Estimated by a model fitted to DFT

crystal, space group, case, method, remark, result
α-GaN, -, extra C atom between lattice sites with S substituting for N as its nearest neighbour, surrogate HSE06, -, binding energy (positive if they attract) (S_N(+1) + C_i(+2) → S_N–C_i(+3)) -1.42 eV
beta-Ga2O3, C2/m, C_O-W_Ga pair, ML-HSE06, shallow levels aren't counted, "+5/+3 level, VBM-referenced 1.47 eV"
bromellite (beryllium oxide), -, complex of a Ta-on-Be substitution and an interstitial vanadium atom, ML-estimated DFT-HSE06, -, "binding energy ((Ta_Be–vanadium_i)′ formed from Ta_Be′ + vanadium_i^{×}, positive = bound) 2.96 eV"
4H-SiC, -, Te-on-Si substitution directly beside a single O atom replacing Si, surrogate HSE06, -, binding energy (positive if they attract) (O_Si(-2) + Te_Si(0) → O_Si–Te_Si(-2)) 1.8 eV
cubic diamond (C), -, vacancy of C next to interstitial Li, ML-estimated HSE06, shallow levels aren't counted, thermodynamic 0/-1 level above the valence band 2.59 eV
germanium, -, Mo on Ge moving with a neighbouring V_Ge with charge -2, surrogate r2SCAN, -, energy barrier for diffusion (excluding formation) 1.56 eV
quartz-type GeO2, -, C interstitial [-2], ML-estimated HSE06, -, kinetic barrier to long-range diffusion 1.81 eV
wurtzite AlN, -, S at a site normally held by N with Mo substituting for Al as its nearest neighbour, estimated HSE06, shallow levels aren't counted, -1/-2 thermodynamic level (from VBM) 5.43 eV
rutile TiO2, P42/mnm, C at a site normally held by O immediately neighbouring the Ti monovacancy, ML-predicted HSE06, -, binding energy (positive if they attract) (C_O(+6) + v_Ti(-2) → C_O–v_Ti(+4)) 3.46 eV
wurtzite ZnO, -, "nearest-neighbor pair of an extra, interstitial Co atom and a Si_O substitution", ML-HSE06, -, fixed-charge binding energy for Si_O(+1) + Co_i(+2) → Si_O–Co_i(+3) 0.76 eV
In2O3, Ia-3, "+2 state of Mo(i), bixbyite", ML-estimated r2SCAN, -, migration barrier 1.65 eV
SnO2, -, "Nb on interstitial sites [+3], rutile", estimated r2SCAN, -, migration barrier 1.65 eV
HfO2, P21/c, "interstitial In atoms with charge +3, monoclinic", ML-HSE06, -, kinetic barrier to long-range diffusion 2.39 eV
ZnTe, F-43m, "migration of interstitial Al, zinc-blende, charge +3", estimated r2SCAN, -, migration enthalpy 1.07 eV
zinc-blende SiGe, F-43m, "complex of Hf substituting for Si and substitutional Zn on the Ge sublattice, an ordered alloy", ML-predicted HSE06, -, binding energy associated with Hf_Si(0) + Zn_Ge(-2) + 2 h⁺ → Hf_Si–Zn_Ge(0) 0.5 eV
α-SnO, P4/nmm, N substituting for O next to N in place of one O atom, estimated HSE06, shallow levels aren't counted, position of the -1/-2 level above the VBM 0.41 eV
BAs, -, "interstitial Pt atoms, q = +2, zinc-blende", ML-r2SCAN, -, migration barrier 1.75 eV
NiSi, Pnma, "B substituting Ni and migrating via a Ni vacancy, orthorhombic", surrogate r2SCAN, -, kinetic barrier to long-range diffusion 2.2 eV
cubic BN, -, C occupying one B site with the As_B substitutional defect as its nearest neighbour, ML-HSE06, -, charge-neutral pair binding energy 1.05 eV
monoclinic ZrO2, -, C on O's site next to K on Zr's site, surrogate HSE06, -, reaction energy gain for C_O(+4) + K_Zr(-3) → C_O–K_Zr(+1) 3.82 eV
bixbyite Y2O3, -, Sr substituting for Y immediately neighbouring a single Y atom replacing O, estimated HSE06, shallow levels aren't counted, location of ε(+4/+2) above the valence band edge 2.56 eV
HfZrO4, Pc, "Ca replacing a Hf atom next to a N_O substitution, an ordered alloy", ML-HSE06, -, binding energy evaluated at the host's own trapped hole's level 0.62 eV
bulk 2H-MoS2, -, Se on S's site next to interstitial Na, surrogate HSE06, -, binding energy at E_F = mid-gap -0.06 eV
CuAu-I ordered InGaAs2, P-4m2, "interstitial H next to an extra, interstitial Li atom, an ordered alloy", ML-predicted HSE06, shallow levels aren't counted, energy of the +2/0 transition above the valence band top 0.5 eV